Output of a DFT surrogate for real and hypothetical materials (not calculations)

Calculations on a film of orthorhombic Pd₃S(110) on bixbyite Lu₂O₃(110) with ML-r2SCAN+rVV10 with HSE06 band edges (remark: this method failed a lab check) yield a barrier height ΦBp of 2.70 eV.
With ML-r2SCAN+rVV10 with HSE06 band edges, we obtain for a film of hexagonal LaGa₂(0001) on cubic CsBr(110) (remark: this method failed a lab check) a barrier height ΦBp of 4.54 eV.
Calculations on a film of B1 NdTe(100) on tetragonal ZnGeP₂(100) with ML-r2SCAN+rVV10 with HSE06 band edges (remark: this method failed a lab check; 4f levels left out) yield a barrier height ΦBp of 0.84 eV.
Calculations on a film of tetragonal Ti₂N(210) on rhombohedral InSe(0001) with ML-r2SCAN+rVV10 with HSE06 band edges (remark: this method failed a lab check) yield a barrier height ΦBp of 0.47 eV.
With ML-r2SCAN+rVV10 with HSE06 band edges, we obtain for a film of cubic NiAl(110) on cubic InAs(110) (remark: this method failed a lab check) a barrier height ΦBp of 0.76 eV.
Calculations on a film of cubic LaPd₃(100) on B1 CdO(100) with ML-r2SCAN+rVV10 with HSE06 band edges (remark: this method failed a lab check) yield a barrier height ΦBp of 1.97 eV.
Calculations on a film of TiSi₂(021) (Cmcm) on tetragonal PbTiO₃(100) with ML-r2SCAN+rVV10 with HSE06 band edges (remark: this method failed a lab check) yield a barrier height ΦBp of 2.45 eV.
Calculations on P63/mmc Ta3AlC2(0001) on R-3m Ca2PI(0001) with ML-r2SCAN+rVV10 with HSE06 band edges (remark: this method failed a lab check) yield a barrier height ΦBp of 1.29 eV.
With ML-r2SCAN+rVV10 with HSE06 band edges, we obtain for a film of CuAu-I-type MnPt(101) on hexagonal AlN(0001)A, lattice match 3 (remark: this method failed a lab check) a barrier height ΦBp of 2.57 eV.
With ML-r2SCAN+rVV10 with HSE06 band edges, we obtain for P6/mmm TaB2(0001) on I4/mcm BaTe2(112) (remark: this method failed a lab check) a barrier height ΦBp of 0.42 eV.
With ML-r2SCAN+rVV10 with HSE06 band edges, we obtain for a film of hexagonal NbN(101̄1) on monoclinic Y₂GeO₅(101̄) (remark: this method failed a lab check) a barrier height ΦBp of 4.71 eV.
Calculations on a film of orthorhombic Ni₃B(010) on antifluorite K₂Te(110), lattice match 2 with ML-r2SCAN+rVV10 with HSE06 band edges (remark: this method failed a lab check) yield a barrier height ΦBp of 2.16 eV.
Calculations on P4/nmm TaMoN(001) on R-3c Al2O3(01-12), fit 2 with ML-r2SCAN+rVV10 with HSE06 band edges (remark: this method failed a lab check) yield a barrier height ΦBp of 4.88 eV.
Calculations on a film of rhombohedral Bi(0001) on rhombohedral RbSmS₂(101̄4) with ML-r2SCAN+rVV10 with HSE06 band edges (remark: this method failed a lab check; 4f levels left out) yield a barrier height ΦBp of 1.60 eV.
Calculations on a film of cubic PrH₂(110) on rhombohedral MgPSe₃(0001) with ML-r2SCAN+rVV10 with HSE06 band edges (remark: this method failed a lab check; 4f levels left out) yield a barrier height ΦBp of 2.17 eV.
Calculations on a film of MAX-phase Zr₂InN(0001) on zinc-blende BN(111)B, lattice match 2 with ML-r2SCAN+rVV10 with HSE06 band edges (remark: this method failed a lab check) yield a barrier height ΦBp of 2.85 eV.
With ML-r2SCAN+rVV10 with HSE06 band edges, we obtain for I41/amd Sn(110) on P-3m1 HfSe2(0001) (remark: this method failed a lab check) a barrier height ΦBp of 0.77 eV.
With ML-r2SCAN+rVV10 with HSE06 band edges, we obtain for a film of fcc Cu(110) on orthorhombic Si₂N₂O(010) (remark: this method failed a lab check) a barrier height ΦBp of 2.46 eV.
With ML-r2SCAN+rVV10 with HSE06 band edges, we obtain for a film of face-centered cubic Al(100) on orthorhombic BaCO₃(100), lattice match 2 (remark: this method failed a lab check) a barrier height ΦBp of 4.04 eV.
Calculations on Fm-3m NdTe(100) on C2/m Al2O3(100) with ML-r2SCAN+rVV10 with HSE06 band edges (remark: this method failed a lab check; 4f levels left out) yield a barrier height ΦBp of 5.15 eV.
With ML-r2SCAN+rVV10 with HSE06 band edges, we obtain for a film of orthorhombic V₃B₄(112) on bixbyite Dy₂O₃(110) (remark: this method failed a lab check; 4f levels left out) a barrier height ΦBp of 3.90 eV.
With ML-r2SCAN+rVV10 with HSE06 band edges, we obtain for a film of D03-ordered Fe₃Al(100) on tetragonal Sr₂TiO₄(001) (remark: this method failed a lab check) a barrier height ΦBp of 3.45 eV.
Calculations on a film of hexagonal PtSn(101̄1) on rhombohedral CuGaO₂(011̄2) with ML-r2SCAN+rVV10 with HSE06 band edges (remark: this method failed a lab check) yield a barrier height ΦBp of 1.46 eV.
Calculations on a film of ζ-Fe2N-type V₂C(010) on pyrochlore Lu₂Sn₂O₇(110) with ML-r2SCAN+rVV10 with HSE06 band edges (remark: this method failed a lab check) yield a barrier height ΦBp of 3.84 eV.
With ML-r2SCAN+rVV10 with HSE06 band edges, we obtain for a film of rhombohedral PdCoO₂(0001) on rhombohedral MoS₂(0001) (remark: this method failed a lab check) a barrier height ΦBp of 0.82 eV.
Calculations on a film of D019 Ti₃Al(0001) on tetragonal Sr₂ZnN₂(001) with ML-r2SCAN+rVV10 with HSE06 band edges (remark: this method failed a lab check) yield a barrier height ΦBp of 1.21 eV.
Calculations on P213 CoSi(100) on P-3m1 La2O3(0001) with ML-r2SCAN+rVV10 with HSE06 band edges (remark: this method failed a lab check) yield a barrier height ΦBp of 3.24 eV.
With ML-r2SCAN+rVV10 with HSE06 band edges, we obtain for a film of C49 ZrSi₂(010) on SnSe(010) (Cmcm) (remark: this method failed a lab check) a barrier height ΦBp of 0.53 eV.
Calculations on a film of cubic ThN(111) on cubic CaSe(100) with ML-r2SCAN+rVV10 with HSE06 band edges (remark: this method failed a lab check) yield a barrier height ΦBp of 2.49 eV.
With ML-r2SCAN+rVV10 with HSE06 band edges, we obtain for a film of hexagonal YSi₂(101̄0) on B1 CdO(100) (remark: this method failed a lab check) a barrier height ΦBp of 2.00 eV.
With ML-r2SCAN+rVV10 with HSE06 band edges, we obtain for a film of ζ-Fe2N-type W₂C(010) on hexagonal BN(0001) (remark: this method failed a lab check) a barrier height ΦBp of 3.22 eV.
With ML-r2SCAN+rVV10 with HSE06 band edges, we obtain for a film of tetragonal NbAs(101) on cubic TlBr(110) (remark: this method failed a lab check) a barrier height ΦBp of 1.92 eV.